ML estimates for possibly hypothetical materials (not simulated directly)

ML-r2SCAN+U run on Y7GdMn8Te8O48 [P-1, #2] finished: estimated band gap Eg = 1.51 eV
ML-r2SCAN+rVV10 run on TiTaBi2 [C2/m, #12] finished: estimated band gap Eg = 0.00 eV
ML-DFT-r2SCAN run on NiSnMo2Pd8 [C2/m, #12] finished: estimated band gap Eg = 0.00 eV
ML-r2SCAN+U run on LiCuFeInO4 [P3m1, #156] finished: estimated band gap Eg = 1.09 eV
ML-DFT-r2SCAN run on MoAl12 [Cmme, #67] finished: estimated band gap Eg = 0.00 eV
ML-r2SCAN+rVV10 run on CdSnH2F8 [C2/m, #12] finished: estimated band gap Eg = 5.00 eV
ML-DFT-r2SCAN run on Mn3Ni [R-3m, #166] finished: estimated band gap Eg = 0.00 eV
ML-r2SCAN+rVV10 run on C4H2KN3O [I41/acd, #142] finished: estimated band gap Eg = 4.10 eV
ML-DFT-r2SCAN run on Ta4Pb [R-3c] finished: estimated band gap Eg = 0.00 eV
ML-DFT-r2SCAN run on CuAu5Sb [P4/mmm, #123] finished: estimated band gap Eg = 0.00 eV
ML-r2SCAN+U run on VCr8O15 [Cmce, #64] finished: estimated band gap Eg = 0.55 eV
ML-DFT-r2SCAN run on Ni3Ge2O5(OH)4 [P31m, #157] finished: estimated band gap Eg = 1.60 eV
ML-DFT-r2SCAN run on ScMnZnGa [F-43m] finished: estimated band gap Eg = 0.00 eV
ML-DFT-r2SCAN run on Ba2Au4Ge3Sb [P1, #1] finished: estimated band gap Eg = 0.00 eV
ML-DFT-r2SCAN run on Ca3Pd4Si4 [Cmmm, #65] finished: estimated band gap Eg = 0.00 eV
ML-DFT-r2SCAN run on ordered FeGa2.5Al0.5 [P1, #1] finished: estimated band gap Eg = 0.00 eV